* La5Si3 on CdSe(0001): ML-r2SCAN interface energy -2.1 J/m²
* AlInAs2(100) (P-4m2) [zincblende (110)] grown on WS2(0001) (P63/mmc): ML-r2SCAN+rVV10 (remark: this method failed a lab check) work of separation 0.2 J/m²
* NaLiMn4GaAlTe8 in P21/c: ML-r2SCAN+rVV10 shear modulus 10 GPa
* Li4 Nb1 O12 Ta3 in R3, W_Nb defect: ML-r2SCAN with HSE06 band edges (remark: further charges may be stable) transition level above valence band (0/-1) 4.4 eV